Estimates from a network trained on simulations for materials that may not exist.

Crystal & Symmetry & Functional & Total (electronic + ionic) dielectric constant \\
\hline
Mg2 N3 Nb1 & Cmc2$_1$ & ML-r2SCAN & 10.0 \\
Al1 F11 K2 Si1 Sn1 & P4/mmm & ML-PBE0 & 13.8 \\
As1 Ca2 P3 Sn2 & Aea2 & ML-r2SCAN and r2SCAN+rVV10 & 17.3 \\
Cd1 Sc8 Si3 Te19 & Fdd2 & ML-r2SCAN+rVV10 & 16.8 \\
SnH2 & P41212 & ML-r2SCAN & 12.8 \\
Cs1 F6 H1 Pt1 & C2 & ML-r2SCAN & 4.80 \\
Ba2 Ge2 Mn1 O8 Pb1 & P1 & ML-r2SCAN & 15.3 \\
As2 Ba2 O8 Sr1 & R$\bar{3}$m & ML-r2SCAN & 18.4 \\
Cd3 Cs2 K2 O5 & I4/mmm & ML-r2SCANh & 11.2 \\
Ge3 Mn1 O8 & R$\bar{3}$m & ML-r2SCAN and HSE06 & 10.6 \\
Pb2Hg4O9La2 & C2/m & ML-r2SCAN & 15.0 \\
PbZn2O3 & Pmmn & ML-r2SCAN+U+rVV10, with HSE06's ε∞ & 14.9 \\